Machine-learning estimates, not calculations

Within ML-estimated r²SCAN+rVV10, RuAl(111) on top of Ca2PI(0001) (remark: this method failed a lab check: work of separation) is found to have a work per unit area to separate the interface into two free surfaces of 0.88 J/m2.
HfTe5(021) on top of LaSn3(110) was studied in ML-estimated r²SCAN+rVV10, where its work per unit area to separate the interface into two free surfaces equals 1.04 J/m2.
Within ML-estimated r²SCAN+rVV10, PtSi(100) on top of t-HfO2(001) (remark: this method failed a lab check: work of separation) is found to have a work per unit area to separate the interface into two free surfaces of 1.2 J/m2.
Au(111) in contact with Sr-terminated SrHfO3(010) was studied in ML-estimated r²SCAN+rVV10 (remark: this method failed a lab check: a work of adhesion's change between two substrates), where its reversible work per unit area to separate the interface into two free surfaces equals 0.83 J/m2.